These calculated values have been blurred a little, so none is exact.

Modelling Zr dissolved in Pt at 850 K with approximate r²SCAN, one finds that the free energy of grain boundary segregation is 0.1 eV.
Going by approximate r²SCAN, the free energy of grain boundary segregation for Hf dissolved in Ag at 800 K should be 0.1 eV.
Checked the approximate r²SCAN free energy of grain boundary segregation for Re dissolved in Ta at 700 K and got about -0.35 eV.
With approximate r²SCAN, the free energy of grain boundary segregation for Ru dissolved in W at 700 K is about -1.33 eV.
For Tc in Ag at 550 K, approximate r²SCAN gives the free energy of grain boundary segregation as -0.2 eV.
The approximate r²SCAN result for the free energy of grain boundary segregation of Ti dissolved in Co at 650 K is about -0.67 eV.
As for Ir dissolved in W at 600 K, the free energy of grain boundary segregation with approximate r²SCAN comes out at -1.7 eV.
Evaluating the free energy of grain boundary segregation for In dissolved in Ir at 400 K with approximate r²SCAN gives -0.62 eV.
At the approximate r²SCAN level, the free energy of grain boundary segregation for Ir dissolved in Mo at 550 K is -1.31 eV.
The free energy of grain boundary segregation that approximate r²SCAN assigns to F in Ni at 700 K is -1.56 eV.
For the free energy of grain boundary segregation for Os in Rh at 550 K, the approximate r²SCAN value is about 0.1 eV.
The approximate r²SCAN value of the free energy of grain boundary segregation for Nb dissolved in Co at 650 K is -0.7 eV.
Method: approximate r²SCAN; property: free energy of grain boundary segregation; structure: Ge dissolved in Ag at 700 K; value: -0.33 eV.
Turning to Ge dissolved in Co at 700 K, the approximate r²SCAN free energy of grain boundary segregation amounts to about -0.43 eV.
